Output of a DFT surrogate for materials that may not exist.

Crystal, Method, Remark, Barrier height for electrons going from the first layer to the second layer [eV]
AlAs/HgZnSe (Hg fraction 0.5) interface (substrate: Ge(110)), ML-HSE06 with spin–orbit coupling, this method failed a lab check, -1.05
In0.0625Al0.0625Ga0.875N/AlGaN (Al fraction 0.25) interface (substrate: GaN(0001)), ML-HSE06 with spin–orbit coupling, this method failed a lab check, 0.39
CdSeTe (Te fraction 0.0625)/CdSe interface (substrate: Ge(110)), ML-HSE06 with spin–orbit coupling, this method failed a lab check, -0.02
In0.75Ga0.25As0.8125Sb0.1875/In0.75Al0.25As0.75Sb0.25 interface (substrate: GaSb(110)), ML-HSE06 with spin–orbit coupling, this method failed a lab check, 0.34